Formula  Symmetry  Case  Functional  Remark  Result
CsGaInAsTe₂  P222₁  -  ML-HSE06+D3  -  ΔEf -0.64 eV per atom
SmH₃ (samarium trihydride)  P-3c1  (10-11)-oriented surface, from the bulk band edges  ML-r2SCAN meta-GGA  4f levels left out  VBM depth below vacuum 4.07 eV
CaB₂N₂H₁₀ (calcium amidoborane)  C2  -  ML-HSE06 hybrid DFT  -  high-frequency dielectric constant 2.61
amorphous Lu63Zr37 oxide  -  -  ML-r2SCAN+rVV10  a learned potential made the glass  formation energy E_f -3.74 eV per atom
thallium copper platinum bromide Tl₂Cu₂PtBr₆  C2  -  ML-r2SCAN+rVV10  -  predicted band gap 0.79 eV
bismuth platinum scandium oxide BiPtScO₆  P4₂nm  platinum-on-scandium antisite defect  ML-DD-RSH-CAM  further charges may be stable  charge-state transition level (+1/0) referenced to the VBM 1.81 eV
a-Se₀.₄₄As₀.₄Sb₀.₁₆  -  -  an ML model of a learned potential  -  ρ 4.66 g cm⁻³
Hf₆Ga₃BiBN₃  P-3m1  -  ML-DFT (PBEsol)  -  bulk modulus K 143 GPa
a-Y₀.₇₇Si₀.₂₃O₁.₆₁  -  -  ML-r2SCAN+rVV10  a learned potential made the glass  ρ 4.67 g cm⁻³
intermetallic HfZrCuSn₃(10-11)  R3  -  ML-r2SCAN meta-GGA  -  surface energy σ 1.10 J m⁻²
barium beryllium niobium oxide Ba₃BeNb₂O₉  Pc  lanthanum-for-barium substitution, in the growth that favours it most  ML-r2SCAN with HSE06 band edges  further charges may be stable  formation energy with the Fermi level at midgap -1.40 eV
KBaAsS₄  Pnma  -  ML-r2SCAN+rVV10  -  ΔEf -1.22 eV per atom
yttrium copper palladium oxide Y₂CuPdO₆  P2₁/c  (10-1)-oriented surface  ML-r2SCAN meta-GGA  -  VBM depth below vacuum 5.62 eV
P6/mmm TaB2(10-11) on R-3m RbNdS2(0001)  -  -  ML-r2SCAN+rVV10 with HSE06 band edges  this method failed a lab check; 4f levels left out  n-type SBH 2.79 eV
Mg2Ag4AlGa2  C2/m  -  ML-r2SCAN meta-GGA  -  bare plasma frequency ωpl 6.17 eV
CaO(110) (rock salt type)–Fe(110) interface  -  -  ML-r2SCAN+rVV10  this method failed a lab check  reversible work per unit area to separate the interface into two free surfaces 1.92 J m⁻²
Cs2Te  R-3m  -  ML-r2SCAN and r2SCAN+rVV10  -  εs 6.8
PtGe2 on InAlP2(001)  -  -  ML-r2SCAN meta-GGA  -  interface energy 0.66 J m⁻²
thallium vanadium oxide TlV₃O₈  Cmcm  -  ML-r2SCAN and HSE06  -  εs 17.0
Li6Sc4Ti4SnSe13  Fmm2  -  ML-r2SCAN meta-GGA  -  resistivity ρ at 300 K 89 uOhm cm
La2NiSn4  Amm2  -  ML-r2SCAN meta-GGA  -  predicted band gap 0.00 eV
intermetallic Ni₃Be₄Al  P4/mmm  -  ML-r2SCAN meta-GGA  -  bare plasma frequency ωpl 5.83 eV
intermetallic La₄Al₃(211)  I4/mmm  -  ML-r2SCAN meta-GGA  -  electron work function 2.93 eV
strontium cadmium antimonide SrCdSb  P6₃/mmc  bismuth-for-strontium substitution  ML-HSE06 hybrid DFT  further charges may be stable  charge-state transition level (0/−1) referenced to the VBM 0.20 eV
barium copper oxide Ba₃Cu₂O₅  Immm  -  ML-r2SCAN and HSE06  -  high-frequency dielectric constant 4.88
In0.875Ga0.125As0.4375P0.5625/GaSb on InP(001)  -  -  ML-HSE06+SOC  this method failed a lab check  band offset VBM(In₀.₈₇₅Ga₀.₁₂₅As₀.₄₃₇₅P₀.₅₆₂₅) − VBM(GaSb) -1.02 eV
amorphous silicon tantalum oxynitride (Ta/(Si+Ta) = 0.07, N/(N+O) = 0.1)  -  -  ML-HSE06 hybrid DFT  a learned potential made the glass  predicted band gap (tail states included) 4.31 eV
Cs2ZnSnO4  I-4  -  ML-r2SCAN+U  -  predicted band gap 2.68 eV
bilayer AsSe2  -  -  ML-r2SCAN+rVV10  this method failed a lab check  energy per unit area required to separate the layers 0.303 J m⁻²
SiP (silicon phosphide)  P-3m1  silicon interstitial migration, ion charge: 2, path: the easiest  ML-HSE06 on a learned potential's paths  -  E_mig 0.63 eV
Pb(111)/ML SnS contact  -  -  ML-r2SCAN+rVV10  -  unrelaxed W_sep 0.47 J m⁻²
TiMo2C2  C2/c  (001) surface  ML-RPBE  -  hydrogen adsorption energy calculated with the RPBE functional -0.76 eV